Surrogate-model predictions.

With ML-DFT-r2SCAN, we obtain for tricalcium tungstate in R-3, #148 an electronic contribution to the dielectric constant of 3.70. With ML-r2SCAN+rVV10, we obtain for RuTe8Cl2 in C2/c, #15 an average electron effective mass of 0.53 m_0. Calculations on the In0.125Al0.875As0.5P0.5/Al0.375Ga0.625As interface, strained to Al0.9375Ga0.0625As (001) with ML-HSE06 with spin–orbit coupling (remark: this method failed a lab check) yield a conduction band offset ΔEc (positive if lower in In0.125Al0.875As0.5P0.5) of 0.30 eV. With ML-r2SCAN with HSE06 band edges, we obtain for Fe substituting for Ga (Fe_Ga) in CrGaO3 in P63/mmc, #194 (remark: further charges may be stable) a (0/−) level relative to the valence band maximum of 3.27 eV. Calculations on Hf substituting for Zr (Hf_Zr) in Zr3Au3Bi4 in I-43d, #220 with ML-r2SCAN+rVV10 with HSE06 band edges (remark: further charges may be stable) yield a (+/0) level relative to the valence band maximum of 0.28 eV. Calculations on the (100) face of Rb2TiTe3 in P21/c, #14 with ML-r2SCAN+rVV10 yield a VBM depth below vacuum of 3.24 eV. Calculations on Zr3Ti4Sb4 in Immm, #71 with ML-DFT-r2SCAN yield an E_f of -0.63 eV/atom. With ML-r2SCAN, quasi-harmonic to first order, we obtain for ordered AcAsSe0.4S0.6 in P4mm, #99 a mean linear thermal expansion coefficient at 300 K from r2SCAN of 12.1 ppm/°C. Calculations on K2AgSn in F-43m, #216 with ML-DFT-r2SCAN yield a resistivity ρ at 300 K of 58 μΩ-cm. Calculations on Ag3Bi3AlS8 in R-3m, #166 with ML-DFT-r2SCAN yield a G-modulus of 21.0 GPa. Calculations on an AlSi gate on amorphous HfSiO4, with 2 interfacial O atoms per nm² with ML-DFT-r2SCAN (remark: a learned potential made the glass) yield a work of separation with slabs frozen at the interface geometry of 1.79 J/m². With ML-r2SCAN with hybrid band edges, we obtain for the GaN/amorphous InNbO4 interface (remark: a learned potential made the glass; this method failed a lab check) a conduction band offset (InNbO4 relative to GaN) of 0.29 eV.